Estimated by a model fitted to DFT

| compound | functional | remark | work of separation W_sep [J/m^2] |
|---|---|---|---|
| Im-3m W(111) on I4/mmm In(001) | ML-estimated r2SCAN+rVV10 | - | 2.93 |
| Ce(111)/MoC(10−10) (tungsten carbide structure) | ML-estimated r2SCAN+rVV10 | this method has passed no lab check, and failed one on pairs that react | 4.36 |
| Fm-3m DyH2(111) on Immm LiC(101) | ML-estimated r2SCAN+rVV10 | this method failed a lab check: work of separation | 0.78 |
| Pmmn Cu3Al(100) on P2/c MgWO4(010) | ML-estimated r2SCAN+rVV10 | this method failed a lab check: work of separation | 0.88 |
| F-43m GaAs(100) on Fd-3m Ge(100) | ML-estimated r2SCAN+rVV10 | - | 1.84 |
| I-4 Ti3Ge(110) on Im-3m Fe(110) | ML-estimated r2SCAN+rVV10 | - | 4.02 |
| Co(0001)/CdF2(111) (fluorite structure) | ML-estimated r2SCAN+rVV10 | this method failed a lab check: a work of adhesion's change between two substrates | 0.85 |
| P6_222 TaGe2(0001) on Fm-3m AcH2(111) | ML-estimated r2SCAN+rVV10 | - | 2.05 |
| P6/mmm NbB2(0001) on Fd-3m SrPd2(110) | ML-estimated r2SCAN+rVV10 | - | 3.52 |
| Fddd TiGe2(010) on P6/mmm NbAu2(11-20) | ML-estimated r2SCAN+rVV10 | - | 2.98 |
| Fm-3m Ni(111) on Immm Sr2PdO3(001) | ML-estimated r2SCAN+rVV10 | this method failed a lab check: work of separation | 0.88 |
| Pm-3m CoGa(111) on Fm-3m Co2FeAl(111) | ML-estimated r2SCAN+rVV10 | - | 5.57 |
| Pm-3m ThRh3(111) on Cmcm SrSn(010) | ML-estimated r2SCAN+rVV10 | - | 1.97 |
| Fm-3m Au(100) on P6_3/mmc AlTi4N3(0001) | ML-estimated r2SCAN+rVV10 | - | 4.44 |
| R32 Ni3S2(21-31) on Im-3m Nb(111) | ML-estimated r2SCAN+rVV10 | - | 3.64 |
| Fm-3m PtSn2(110) on P-6m2 MoP(10-10) | ML-estimated r2SCAN+rVV10 | - | 1.46 |
| K(110) on ReB2(10−10) (rhenium diboride structure) | ML-estimated r2SCAN+rVV10 | this method has passed no lab check, and failed one on pairs that react | 1.58 |
| C2/c LuNbO4(110) on F-43m CdTe(110) | ML-estimated r2SCAN+rVV10 | - | 0.45 |
| Im-3m Ta(100) on P6_3/mmc PtSn(10-10) | ML-estimated r2SCAN+rVV10 | - | 3.44 |
| P-6m2 InSe(0001) on Pnma BiCuS2(100) | ML-estimated r2SCAN+rVV10 | - | 0.31 |
| P2_13 CoSi(100) on P2_13 FeSi(100) | ML-estimated r2SCAN+rVV10 | this method failed a lab check: work of separation | 4.1 |
| Pm-3m Sc3InN(110) on P6_3/mmc Ti3SiC2(10-12) | ML-estimated r2SCAN+rVV10 | - | 2.36 |
| P6/mmm NbAu2(10-10) on Fd-3m SrPd2(100) | ML-estimated r2SCAN+rVV10 | - | 3.36 |
| P-62m Pd2Si(0001) on P63/mmc CuScO2(10-10) | ML-estimated r2SCAN+rVV10 | this method failed a lab check: work of separation | 1.18 |
| Cmcm ZrSi(111) on Fm-3m Rh(100) | ML-estimated r2SCAN+rVV10 | - | 5.08 |
| Pm-3m NbIr3(110) on Fm-3m LiH(100) | ML-estimated r2SCAN+rVV10 | this method failed a lab check: work of separation | 2.82 |
| Fm-3m Cs2TeCl6(111) on R-3 SbI3(0001) | ML-estimated r2SCAN+rVV10 | - | 0.19 |
| Ti(0001)/TaN(110) (rock salt structure) | ML-estimated r2SCAN+rVV10 | this method has passed no lab check, and failed one on pairs that react | 4.75 |
| Fm-3m Au(100) on F-43m BeTe(110) | ML-estimated r2SCAN+rVV10 | this method failed a lab check: work of separation | 1.02 |
| P4/mmm FePd(001) on Fm-3m Al(111) | ML-estimated r2SCAN+rVV10 | - | 3.66 |
| R-3 MgPdF6(0001) on Pnnm FeSe2(001) | ML-estimated r2SCAN+rVV10 | - | 1.48 |
| Pm-3m BaZrO3(100) on F-43m AlAs(100) | ML-estimated r2SCAN+rVV10 | - | 1.79 |